To the reader: each result here is what a machine-learned model estimates the named functional would give, not a calculation or measurement. Some random noise has been added.

Note on rutile TiO2 containing Ag occupying one Ti site and one Cu atom in place of a host Ti atom as nearest neighbours: neutral-pair binding energy with estimated HSE06 is about 0.3 eV.
In the case of a defect pair in Si (Fd-3m) with the Li-on-Si substitution next to Na on the Si sublattice, the binding energy (cost of moving the two defects far apart, all species neutral) from estimated HSE06 is 2.4 eV.
The value we adopt for the estimated HSE06 neutral-state binding energy of AlN (P63mc) with Si substituting for Al sitting right next to an interstitial Co atom is 0.7 eV.
Estimated HSE06 neutral-pair binding energy for Ta occupying one Ge site and substitutional Br on the Ge site in adjacent positions in the SiGe, ordered as zinc blende (the real alloy is random) lattice: about 0.8 eV.
Estimated HSE06 puts the pairwise binding energy for a complex of a single Si atom replacing O and a single S atom replacing O at nearest-neighbour separation in GeO2 (P3121) (remark: all defects neutral) at 0.1 eV.
For the relaxed separation energy per unit area for a layer of Pb(111) on a substrate of Si-ended RuSi(111) (caesium chloride structure) with O at a dose of 1.4e15 cm^-2 sandwiched between them (remark: not checked against measurements), the estimated r2SCAN value is about 0.52 J/m².
The estimated r2SCAN functional places the relaxed film-substrate work of separation for the interface between Ta(110) and Ti5Si3(10-10) (Mn5Si3 structure) containing 2/3 ML of C (remark: not checked against measurements) at 3.6 J/m2.
Based on estimated r2SCAN+rVV10, the relaxed interfacial work of separation for the TiN(001)/Ta3N5(110) (pseudobrookite structure) junction incorporating Cl at a coverage of 0.19 ML (remark: this method failed its lab check) is estimated at 0.7 J/m2.
For an overlayer of Pb(001) on Y2SiO5(001) (X2 oxyorthosilicate structure) with 2.8e14 O atoms per square centimetre at the buried interface (remark: this method failed a lab check: a work of adhesion's change between two substrates), we find the estimated r2SCAN+rVV10 work of separation to be 0.9 J/m2.
Property: binding energy (separated minus paired, all defects neutral); system: one Mn atom in place of a host Mo atom adjacent to one Se atom in place of a host S atom in monolayer MoS2; estimated HSE06 value: about 0.61 eV.
The short answer is that the estimated r2SCAN best-site segregation energy for the O_i defect at the boundary between SiGe(001) and a film of V3B2 (remark: an idealized interface) is -0.73 eV.
The estimated HSE06 result for the pair binding energy (neutral charge states, negative if unbound) of Zr at a site normally held by In directly beside F substituting for As in In0.5Ga0.5As, with In and Ga in alternate (001) planes (the real alloy is mostly random) is 0.9 eV.
Turning to Ti at a site normally held by Si directly beside F substituting for C in 4H-SiC, the estimated HSE06 binding energy (neutral pair relative to its separate neutral parts, positive if bound) amounts to 2.1 eV.
According to estimated HSE06, the binding energy (energy released when two neutral defects form a neutral pair) for Ag on a host lattice site and Ti at an interstitial site on neighbouring sites in silicon equals 1.96 eV.
[estimated r2SCAN+rVV10] The interfacial work of separation for Y(0001) on polar orthorhombic hafnia-type HfO2(210) with Si at 7.0 atoms per nm² where the two meet (remark: this method failed a lab check: a work of adhesion's change between two substrates) is about 2.41 J/m².
For an extra Fe atom between lattice sites located at the Ge(110)/Hf boundary (remark: an idealized interface), the segregation energy per atom (most stable interface position minus a position inside the semiconductor) at the estimated r2SCAN level of theory is about -2.4 eV.
